Task: estimate the ML-r²SCAN result for CdSn12Te10S3 [R3].
Answer: effective mass of electrons 0.3 m_e

Task: estimate the ML-r2SCAN+rVV10 result for Rb2H4TeO6 [C2/c].
Answer: effective mass of electrons 0.6 m_e

Q: What does ML-r2SCAN+rVV10 give for CePaTl4Cl12 [P-43m]?
A: The effective mass of electrons is 23 m_e.

Task: estimate the ML-r2SCAN+U+rVV10 result for K3Mn2Br7 [I4/mmm].
Answer: effective mass of electrons 0.5 m_e

Task: estimate the ML-r2SCAN+rVV10 result for HgCd2S3 [Cmc2_1].
Answer: effective mass of electrons 0.12 m_e

Q: What does ML-r²SCAN give for ZnH(OH) [P4/nmm]?
A: The effective mass of electrons is 0.5 m_e.

Task: estimate the ML-r2SCAN+U result for VIn2F6 [Pm].
Answer: effective mass of electrons 1.3 m_e

Q: What does ML-r²SCAN give for Mg2Al3O5(OH)3 [R-3m]?
A: The effective mass of electrons is 0.5 m_e.

Task: estimate the ML-r²SCAN result for KLiTlF5 [C2/c].
Answer: effective mass of electrons 0.9 m_e

Task: estimate the ML-r²SCAN result for LiGaNbN3 [Cm].
Answer: effective mass of electrons 0.8 m_e

Q: What does ML-r2SCAN+rVV10 give for C6H8AgBrN2 [P2_1/c]?
A: The effective mass of electrons is 4 m_e.

Q: What does ML-r2SCAN+rVV10 give for RbGaTe2 [C2/c]?
A: The effective mass of electrons is 0.5 m_e.

Q: What does ML-r²SCAN give for La2(ON2)NBr [Cmmm]?
A: The effective mass of electrons is 1.3 m_e.

Task: estimate the ML-r²SCAN result for orthorhombic La2TiO5.
Answer: effective mass of electrons 3 m_e

Task: estimate the ML-r²SCAN result for SnB12H12 [C2/c].
Answer: effective mass of electrons 2.0 m_e

Q: What does ML-r²SCAN give for ZnGa2TiO6 [C2/m]?
A: The effective mass of electrons is 1.3 m_e.

Task: estimate the ML-r²SCAN result for HfTlAg2F9 [P2/c].
Answer: effective mass of electrons 0.7 m_e

Task: estimate the ML-r²SCAN result for ordered Sn0.25Ge0.75Se2 [Immm].
Answer: effective mass of electrons 0.25 m_e

Task: estimate the ML-r2SCAN+rVV10 result for K6I3Br2Cl [C2/m].
Answer: effective mass of electrons 0.4 m_e

Task: estimate the ML-r2SCAN+rVV10 result for Ca8As2Br5Cl5 [C2/m].
Answer: effective mass of electrons 0.6 m_e

Q: What does ML-r²SCAN give for ZnSiTeO6 [P-31c]?
A: The effective mass of electrons is 0.4 m_e.

Task: estimate the ML-r2SCAN+rVV10 result for Rb2Bi2Hf3S10 [P1].
Answer: effective mass of electrons 1.0 m_e

Q: What does ML-r2SCAN+rVV10 give for Li2SrNpTe4 [P2/m]?
A: The effective mass of electrons is 6 m_e.

Q: What does ML-r2SCAN+rVV10 give for NaYTe2 [Fd-3m]?
A: The effective mass of electrons is 0.4 m_e.

Q: What does ML-r2SCAN+U give for K7Ga2Mo7Cl28O10 [P2_1/c]?
A: The effective mass of electrons is 29 m_e.

Task: estimate the ML-r2SCAN+U result for Lu2NiTiO6 [R-3].
Answer: effective mass of electrons 6 m_e

Task: estimate the ML-r²SCAN result for NH4CsBr2 [I4_1/amd].
Answer: effective mass of electrons 0.4 m_e

Task: estimate the ML-r²SCAN result for K3PtH5 [P4/mbm].
Answer: effective mass of electrons 1.1 m_e

Task: estimate the ML-r2SCAN+rVV10 result for C22H16Cl4CuO18 [P-1].
Answer: effective mass of electrons 18 m_e

Task: estimate the ML-r2SCAN+rVV10 result for C7H9IV4O [P-1].
Answer: effective mass of electrons 11 m_e

Task: estimate the ML-r2SCAN+rVV10 result for Sb9H7ClO2 [P1].
Answer: effective mass of electrons 0.7 m_e

Q: What does ML-r2SCAN+rVV10 give for Ca13Ga2Hg3Se19 [R3m]?
A: The effective mass of electrons is 0.24 m_e.